Surrogate-model predictions

Compound	Space group	System	Functional	Remark	Result
Ga1 In1 O4 Zn1	#10	Mn–vacancy complex (MnZn–VO), atomically ordered alloy	ML-estimated HSE06 hybrid DFT	shallow levels aren't counted	transition level above valence band (+2/0) 2.55 eV
c-In₂O₃	-	As–Cr complex (As_O–Crᵢ)	ML-predicted HSE06 hybrid DFT	-	binding energy (positive if they attract) (As_O(-1) + Cr_i(+2) → As_O–Cr_i(+1)) 1.41 eV
3C-SiC	-	B–Li complex (B_C–Liᵢ)	estimated HSE06 hybrid DFT	-	binding energy (positive if they attract) (B_C(-1) + Li_i(+1) → B_C–Li_i(0)) 0.93 eV
rutile GeO₂	-	N–P complex (NO–PO)	estimated HSE06 hybrid DFT	-	binding energy (positive if they attract) (N_O(0) + P_O(+5) → N_O–P_O(+5)) 1.94 eV
alpha-Al₂O₃	#167	Be–Ni complex (Be_Al–Niᵢ)	ML-predicted HSE06 hybrid DFT	-	binding energy (positive if they attract) (Be_Al(-1) + Ni_i(0) → Be_Al–Ni_i(-1)) 0.57 eV
β-Ga₂O₃	#12	As–Ca complex (AsGa–CaGa)	surrogate HSE06 hybrid DFT	-	binding energy (positive if they attract) (Fermi level at the conduction band's bottom) 0.2 eV
diamond cubic Si	Fd-3m	Pt on Si's site next to interstitial Cl	ML-estimated HSE06 hybrid DFT	shallow levels aren't counted	transition level above valence band (0/-1) 0.93 eV
ordered Hf₀.₅Zr₀.₅O₂	#7	F–P complex (FO–PO), atomically ordered alloy	surrogate HSE06 hybrid DFT	-	binding energy (positive if they attract) (F_O(+1) + P_O(-1) → F_O–P_O(0)) 0.36 eV
m-ZrO₂	-	N–W complex (NO–WZr)	surrogate HSE06 hybrid DFT	-	binding energy (positive if they attract) (between neutral defects) 2.73 eV
alpha-quartz SiO2	P3221	Cu on Si's site next to P on Si's site	ML-estimated HSE06 hybrid DFT	shallow levels aren't counted	transition level above valence band (0/-1) 2.66 eV
α-GaN	-	Sb–N complex (Sb_Ga–Nᵢ)	estimated HSE06 hybrid DFT	shallow levels aren't counted	transition level below conduction band (+2/+1) 2.17 eV
zinc-blende GaP	-	Se–vacancy complex (SeP–VGa)	ML-estimated HSE06 hybrid DFT	shallow levels aren't counted	transition level above valence band (0/-1) 0.48 eV
zinc-blende Si₀.₅Ge₀.₅	-	Ga–Y complex (GaSi–YGe), atomically ordered alloy	ML-estimated HSE06 hybrid DFT	-	binding energy (positive if they attract) (Fermi level at the conduction band's bottom) -0.44 eV
wurtzite AlN	#186	Ga–Mo complex (GaAl–MoAl)	ML-predicted HSE06 hybrid DFT	-	binding energy (positive if they attract) (between neutral defects) -0.02 eV
cubic Sc₂O₃	#206	Ga–Ti complex (GaSc–TiSc)	estimated HSE06 hybrid DFT	shallow levels aren't counted	transition level above valence band (-1/-2) 5.43 eV
zircon-type ZrSiO₄	-	Sbᵢ diffusion, 3+ charge state	ML-estimated r2SCAN meta-GGA	-	migration barrier 1.47 eV
rutile SnO₂	-	Zrᵢ diffusion, 2+ charge state	ML-estimated r2SCAN meta-GGA	-	migration barrier 1.55 eV
zinc-blende ZnS	F-43m	Li on Zn's site next to interstitial F	surrogate HSE06 hybrid DFT	-	binding energy (positive if they attract) (Fermi level at the conduction band's bottom) -0.22 eV
zinc-blende BAs	-	Taᵢ diffusion, neutral charge state	ML-HSE06 hybrid DFT	-	migration barrier 2.74 eV
zinc-blende GaSb	#216	Ga–C complex (Ga_Sb–Cᵢ)	surrogate HSE06 hybrid DFT	shallow levels aren't counted	transition level above valence band (0/-2) 0.63 eV
monoclinic HfO₂	-	Mn–H complex (Mn_Hf–Hᵢ)	ML-HSE06 hybrid DFT	shallow levels aren't counted	transition level above valence band (0/-1) 2.49 eV
zinc-blende AlAs	F-43m	interstitial N next to interstitial Ni	estimated HSE06 hybrid DFT	shallow levels aren't counted	transition level above valence band (0/-1) 1.03 eV
Ge-I	-	Sb–Mn complex (Sb_Ge–Mnᵢ)	ML-predicted HSE06 hybrid DFT	shallow levels aren't counted	transition level above valence band (+2/+1) 0.36 eV
Hf1 O4 Si1	#141	Re–W complex (ReHf–WSi)	surrogate HSE06 hybrid DFT	-	binding energy (positive if they attract) (Fermi level at the valence band's top) -2.05 eV